Predictions of a model fitted to DFT (not calculations).

crystal & symmetry & system & theory & remark & result \\
\hline
Co3Ta2S8 & Pbam & (010) surface & an ML model of the study of adsorption in HSE06 (starting from r2SCAN's structures) & - & adsorption energy of H2O by HSE06 -0.45 eV \\
Na$_5$LaO$_4$ & No. 61 & - & ML-HSE06 & - & energy of formation -1.77 eV/atom \\
β-AlIn0.5Ga0.5O3/β-Al0.75Ga1.25O3 on β-Al0.25Ga1.75O3(010) & - & - & an ML model of a dielectric-dependent hybrid+SOC & this method failed a lab check & electron barrier from the first layer into the second 0.79 eV \\
Ag2CdBr4 & I-42m & - & ML-r2SCAN+rVV10 & - & shear modulus 4.16 GPa \\
SmRh & No. 166 & (10$\bar{1}$4)-oriented surface & an ML model of the study of adsorption in HSE06+D4 (starting from r2SCAN's structures) & - & adsorption energy of S by HSE06+D4 -3.16 eV \\
CaIrF5 & C2/c & - & ML-HSE06 & - & estimated band gap 3.09 eV \\
K$_2$GeSe$_3$ & No. 2 & Sb on the Ge site & ML-r2SCAN+rVV10 with HSE06 band edges & further charges may be stable & transition level above valence band (0/-1) 1.51 eV \\
TiV2Al & F-43m & - & ML-PBEsol & - & phonon-limited resistivity at 300 K 83 μΩ cm \\
InSiSe$_3$ & No. 162 & (21$\bar{3}$1)-oriented surface, from the bulk band edges & ML-HSE06 & - & ionization energy 6.27 eV \\
melt-quenched amorphous Se$_{44}$As$_{31}$S$_{18}$Si$_7$ & - & - & an ML model of a learned potential & - & density 3.62 g/cm³ \\
Y2NiTaZn & Imm2 & - & ML-r²SCAN & - & estimated band gap 0.00 eV \\
Y2Cr2NiAg2O11 & P41212 & - & ML-r2SCAN+U & - & shear modulus 37.8 GPa \\